* Ni2Ir5Pt2 (P-3m1): ML-r2SCAN meta-GGA rms Fermi velocity ⟨v_F²⟩^(1/2) 4.54 ×10⁵ m/s
* RuMn₂Si₆ (C222, orthorhombic): ML-r2SCAN meta-GGA minimum plasma frequency 0.48 eV
* AgBi₂CuF₂Se₂ (P-4m2, tetragonal): ML-r2SCAN shifted to the HSE06 gap predicted onset–gap separation (E_onset − E_gap) 0.424 eV
* Te₂WSe₃S (P1, triclinic): ML-r2SCAN+rVV10 arithmetic mean of the phonon frequencies 155 1/cm
* CdPuO₂(TeO₃)₂ (C2/m, monoclinic): ML-r2SCAN+rVV10 VB1–VB2 splitting 0.259 eV
* NaTiCoH₆ (Cc, monoclinic): ML-HSE06 hybrid DFT predicted min. direct gap 1.81 eV
* Y₆MgZn₅ (Immm, orthorhombic): ML-r2SCAN meta-GGA cohesive energy 3.13 eV per atom
* K2NiGaF7 (Imma): ML-r2SCAN+U shifted to the HSE06 gap ideal solar cell efficiency η (thickness L = 0.5 μm, direct absorption) 0.1 %
* ordered BaSe₁.₅Te₀.₅ (P1, triclinic), temperature: 300 K: ML-r2SCAN+rVV10 median speed of heat-carrying phonons 1.57 km/s
* KLaTe₂ (R-3m, rhombohedral), F at the Te position (F_Te), at the allowed chemical potentials that minimize its formation energy: ML-r2SCAN+rVV10 with HSE06 band edges (remark: further charges may be stable) defect formation energy at the valence band maximum (q = +1) -0.71 eV
* antimony tetroxide (P2₁/m, monoclinic): ML-r2SCAN+SOC spin-splitting parameter α of the valence band 0.0000 eV Å
* NaB₅O₂N₄ (P-4m2, tetragonal): ML-r2SCAN meta-GGA ρ 2.50 g/cm³
* TiCrMn₂ (Fm-3m, cubic): ML-r2SCAN meta-GGA optical reflectivity R at 550 nm 45.2 %
* Sr₂ZnPN (P2₁/m, monoclinic): ML-r2SCAN+SOC r2SCAN band gap with spin-orbit coupling 1.21 eV
* Ca₂FeNbO₆ (P2₁/c, monoclinic): ML-r2SCAN+U arithmetic mean of the phonon frequencies 336 1/cm
* Sr₃MgH₈ (P6₃mc, hexagonal): ML-r2SCAN meta-GGA cohesive energy with SOC 2.70 eV per atom